Machine-learning estimates, not calculations

Q: What does ML-predicted r2SCAN+rVV10 give for a film of hexagonal TiB<sub>2</sub>(0001) on cubic VIr<sub>3</sub>(110)?
A: The work of separation is 6.6 J/m².

Q: What does ML-predicted r2SCAN+rVV10 give for a film of tetragonal Bi<sub>2</sub>O<sub>2</sub>Se(112) on orthorhombic InGaN<sub>2</sub>(010) [wurtzite (10-10)]?
A: The work of separation is 1.8 J/m².

Q: What does ML-predicted r2SCAN+rVV10 give for a film of tetragonal MoSi<sub>2</sub>(001) on cubic Pd(110)?
A: The work of separation is 4.7 J/m².

Task: estimate the ML-predicted r2SCAN+rVV10 result for a film of orthorhombic Cd<sub>2</sub>GeAs<sub>4</sub>(001) on monoclinic YTaO<sub>4</sub>(010).
Answer: work of separation 0.5 J/m²

Task: estimate the ML-predicted r2SCAN+rVV10 result for a film of rhombohedral GeSb<sub>2</sub>Te<sub>4</sub>(0001) on trigonal MgCl<sub>2</sub>(0001).
Answer: work of separation 0.2 J/m²

Task: estimate the ML-predicted r2SCAN+rVV10 result for a film of cubic Cu(100) on tetragonal NbAs(001).
Answer: work of separation 4.1 J/m²

Task: estimate the ML-predicted r2SCAN+rVV10 result for a film of cubic YZn(100) on cubic TmTl(111).
Answer: work of separation 2.3 J/m²

Q: What does ML-predicted r2SCAN+rVV10 give for a film of cubic Au(111) on orthorhombic CsS(010) (remark: this method failed a lab check: work of separation)?
A: The work of separation is 0.7 J/m².